YZrCo2 (P4/mmm) by ML-r²SCAN => plasma frequency 4.25 eV